Estimated by a model fitted to DFT

Compound & Space group & System & Functional & Remark & Result \\
\hline
wurtzite GaN & P63mc & Mg on Ga's site next to interstitial Mn & ML-estimated DFT-HSE06 & shallow levels aren't counted & transition level below conduction band (+2/+1) 1.95 eV \\
diamond cubic Si & - & defect pair of a copper interstitial defect and tellurium on a lattice site & ML-estimated DFT-HSE06 & - & binding energy (positive if they attract) (Fermi level at mid-gap) -0.02 eV \\
c-In$_2$O$_3$ & - & defect pair of a selenium atom occupying an oxygen lattice site and a nitrogen atom occupying an oxygen lattice site & ML-estimated DFT-HSE06 & shallow levels aren't counted & transition level above valence band (+4/+3) 0.97 eV \\
zinc-blende ZnS & F$\bar{4}$3m & lithium hopping between interstitial positions, charge state +1 & estimated DFT-r2SCAN & - & migration barrier 0.57 eV \\
α-quartz SiO$_2$ & - & defect pair of a chromium interstitial defect and a germanium atom occupying a silicon lattice site & ML-estimated DFT-HSE06 & shallow levels aren't counted & transition level above valence band (-1/-2) 7.37 eV \\
sapphire (Al$_2$O$_3$) & - & defect pair of a nitrogen atom occupying an oxygen lattice site and a lithium atom occupying an aluminum lattice site & surrogate DFT-HSE06 & shallow levels aren't counted & transition level above valence band (-1/-2) 2.58 eV \\
ZB GaAs & - & defect pair of an indium atom occupying a gallium lattice site and a chlorine atom occupying an arsenic lattice site & ML-predicted DFT-HSE06 & - & binding energy (positive if they attract) (Fermi level at mid-gap) 0.2 eV \\
hexagonal La$_2$O$_3$ & P$\bar{3}$m1 & diffusion of the P$_{O}$-Va$_{O}$ complex, charge state +1 & ML-predicted DFT-HSE06 & - & migration barrier 1.45 eV \\
m-HfO$_2$ & - & defect pair of a sodium atom occupying a hafnium lattice site and a lanthanum atom occupying a hafnium lattice site & ML-DFT-HSE06 & - & binding energy (positive if they attract) (La_Hf(0) + Na_Hf(+1) → La_Hf–Na_Hf(+1)) 0.8 eV \\
Si3N4 & P63/m & C migration by the vacancy mechanism, β-phase, on N's site, paired with a vacancy of N, charge +2 & ML-DFT-HSE06 & - & migration barrier 3.95 eV \\
BAs & F-43m & Y migration by the vacancy mechanism, zinc-blende, on B's site, paired with a vacancy of B, charge +3 & estimated DFT-r2SCAN & - & migration barrier 3.82 eV \\
zinc-blende BN & F$\bar{4}$3m & palladium hopping between interstitial positions, charge state +2 & ML-DFT-r2SCAN & - & migration barrier 2.11 eV \\
wurtzite AlN & P63mc & Mg on Al's site next to Si on N's site & ML-estimated DFT-HSE06 & shallow levels aren't counted & transition level above valence band (+2/+1) 1.56 eV \\
C & Fd-3m & Be on C's site next to W on C's site & surrogate DFT-HSE06 & - & binding energy (positive if they attract) (Be_C(0) + W_C(+2) → Be_C–W_C(+2)) 3.72 eV \\
HfSiO4 & I41/amd & W on Si's site next to interstitial H & ML-estimated DFT-HSE06 & - & binding energy (positive if they attract) (W_Si(+2) + H_i(+1) → W_Si–H_i(+3)) -0.72 eV \\
cubic ZnTe & - & defect pair of a beryllium interstitial defect and an indium atom occupying a zinc lattice site & ML-DFT-HSE06 & - & binding energy (positive if they attract) (In_Zn(+1) + Be_i(+2) → In_Zn–Be_i(+3)) -0.7 eV \\